Estimated by a model fitted to DFT

[ML-predicted r2SCAN+rVV10] hexagonal Be (10-11) with a cubic LaZn (111) overlayer: work of separation per unit area = 2.29 J/m²
[ML-predicted r2SCAN+rVV10] orthorhombic CaZrO3 (100) with a hexagonal Ti3AlC2 (0001) overlayer (remark: this method failed a lab check: work of separation): work of separation per unit area = 2.46 J/m²